Q: What does ML-r²SCAN+rVV10 give for Y₆SiTe₃O₂ [C2/m]?
A: The interband part of Im ε(ω) at a photon energy of 1.5 eV is 7.

Q: What does ML-r²SCAN+rVV10 give for Ba₃Al₂P₄ [C2/c]?
A: The estimated direct band gap is 1.5 eV.

Task: estimate the ML-r²SCAN+rVV10 result for Rh(001) on MoSi2(101) (molybdenum disilicide structure) (remark: this method failed a lab check).
Answer: contact angle 45 °

Task: estimate the ML-r²SCAN result for Rh₂WMg [P4/mmm].
Answer: width of the hyperbolic frequency range 0.00 eV

Q: What does ML-r²SCAN give for Sr₂RuAg [P2₁/m]?
A: The C13 is 23 GPa.

Task: estimate the ML-r²SCAN+rVV10 and HSE06 result for CsSbNpS₃ [Cmcm].
Answer: vibrational part of the static dielectric constant 7

Q: What does ML-r²SCAN give for Sr₂Sc₅Si₃B₅ [P4/nmm] (remark: probably metallic, and in good metals electrons carry most of the heat)?
A: The κ_L,min is 1.3 W/(m K).

Q: What does ML-r²SCAN give for Cs₄Zn₂SnGe [Amm2]?
A: The electron effective mass m_e* along the c direction is 0.8 m_e.